Estimated by a model fitted to DFT

Calculations on He migration by the interstitial mechanism in Si2N2O [Cmc21] (orthorhombic, charge -2) with ML-estimated r2SCAN meta-GGA yield a migration barrier of 0.87 eV. With ML-estimated HSE06 hybrid DFT, we obtain for diffusion of the As(O)-V(O) complex in rutile tin dioxide (1+ charge state) a migration barrier of 2.56 eV. Calculations on molybdenum interstitial migration in wurtzite aluminum nitride (1+ charge state) with ML-r2SCAN meta-GGA yield a migration barrier of 2.02 eV. With ML-estimated HSE06 hybrid DFT, we obtain for gallium interstitial migration in α-quartz silica (1+ charge state) a migration barrier of 0.2 eV. Calculations on Ru migration by the interstitial mechanism in GaN [P63mc] (wurtzite, charge +3) with estimated HSE06 hybrid DFT yield a migration barrier of 2.18 eV. With ML-HSE06 hybrid DFT, we obtain for diffusion of the Si(O)-V(O) complex in monoclinic zirconium dioxide (2+ charge state) a migration barrier of 2.47 eV. Calculations on C migration by the interstitial mechanism in SnO [P4/nmm] (tetragonal, charge 0) with surrogate r2SCAN meta-GGA yield a migration barrier of 1.25 eV. With ML-r2SCAN meta-GGA, we obtain for diffusion of the Ba(In)-V(In) complex in bixbyite indium(III) oxide (4- charge state) a migration barrier of 2.45 eV. Calculations on manganese interstitial migration in cuprite copper(I) oxide (neutral charge state) with estimated HSE06 hybrid DFT yield a migration barrier of 0.55 eV. Calculations on rhenium interstitial migration in wurtzite beryllium oxide (1+ charge state) with estimated HSE06 hybrid DFT yield a migration barrier of 2.03 eV. Calculations on diffusion of the Fe(Hf)-V(Hf) complex in monoclinic hafnia (5- charge state) with surrogate r2SCAN meta-GGA yield a migration barrier of 2.45 eV. With ML-estimated HSE06 hybrid DFT, we obtain for tin interstitial migration in wurtzite zinc oxide (neutral charge state) a migration barrier of 0.88 eV. With estimated r2SCAN meta-GGA, we obtain for sulfur interstitial migration in zinc-blende cadmium telluride (2+ charge state) a migration barrier of 0.67 eV. Calculations on carbon interstitial migration in zircon-type ZrSiO₄ (2- charge state) with estimated r2SCAN meta-GGA yield a migration barrier of 1.24 eV. With ML-r2SCAN meta-GGA, we obtain for silicon interstitial migration in zinc-blende ZnS (neutral charge state) a migration barrier of 0.84 eV. With ML-r2SCAN meta-GGA, we obtain for rhenium interstitial migration in hexagonal lanthana (2+ charge state) a migration barrier of 1.85 eV. Calculations on zirconium interstitial migration in zinc-blende aluminum arsenide (2+ charge state) with ML-predicted r2SCAN meta-GGA yield a migration barrier of 1.82 eV. Calculations on sulfur interstitial migration in bixbyite yttria (2+ charge state) with surrogate HSE06 hybrid DFT yield a migration barrier of 1.69 eV. With ML-HSE06 hybrid DFT, we obtain for diffusion of the Cr(Si)-V(Si) complex in 3C-silicon carbide (3+ charge state) a migration barrier of 6.12 eV. Calculations on diffusion of the W(Ga)-V(Ga) complex in zinc-blende gallium arsenide (2- charge state) with ML-estimated r2SCAN meta-GGA yield a migration barrier of 2.22 eV. With estimated r2SCAN meta-GGA, we obtain for chromium interstitial migration in rhombohedral yttrium oxyfluoride (3+ charge state) a migration barrier of 2.36 eV. Calculations on diffusion of the P(O)-V(O) complex in rock-salt magnesium oxide (1- charge state) with ML-estimated r2SCAN meta-GGA yield a migration barrier of 5.03 eV. Calculations on bromine interstitial migration in bulk 2H-tungsten disulfide (3+ charge state) with surrogate r2SCAN meta-GGA yield a migration barrier of 1.58 eV. With ML-predicted r2SCAN meta-GGA, we obtain for arsenic interstitial migration in diamond-cubic carbon (1+ charge state) a migration barrier of 4.46 eV.